Machine-learning estimates, not calculations

* β-gallium oxide, substitutional W impurity at the Ga site adjacent to a substitutional Mg impurity at the Ga site: ML-HSE06 hybrid DFT binding energy of the complex ((Mg_{Ga}–W_{Ga})′ from Mg_{Ga}′ + W_{Ga}×, positive if bound) 0.03 eV
* 4H-SiC (P63mc), Pd on C's site next to S on Si's site: surrogate HSE06 hybrid DFT binding energy of the complex ((Pd_{C}–S_{Si})• from Pd_{C}× + S_{Si}•, positive if bound) 2.37 eV